Provenance: each value below was estimated by a machine-learned model emulating the named method, and none was calculated or measured. Some random noise has been added.

Using surrogate r2SCAN, we find that the work of separation (relaxed separated slabs minus the joined interface, per unit area, with the impurity on its preferred side) for the interface between Cd(0001) and ZrO2(111) (baddeleyite structure) containing a sheet density of 1.3e15 C atoms per cm² (remark: not checked against measurements) is about 0.4 J/m2.
Note on an interface holding O at an areal density of 6.4 nm^-2 between Mo(110) and Mo-ended SrMoO3(001) (cubic perovskite structure) (remark: not checked against measurements): work of separation (relaxed, with the impurity staying on whichever surface gives the lower energy) with surrogate r2SCAN is about 1.3 J/m².
The interstitial binding energy (relative to the existing neutral cluster and a distant neutral interstitial, positive if bound) for silicon containing an extra Ag atom between lattice sites attached to a vacancy whose nearest neighbours include two Sb, according to surrogate HSE06, is 3.3 eV.
Within the surrogate HSE06 approximation, the binding energy (neutral pair relative to its separate neutral parts, positive if bound) for one Al atom in an interstitial position and a single Bi atom replacing O side by side in θ-Al2O3 takes the value 3.08 eV.
With exchange and correlation described by surrogate r2SCAN, the segregation energy for C on a host lattice site in the interfacial region of Er3Si5/Si(110) (remark: an idealized interface) is -1.1 eV.
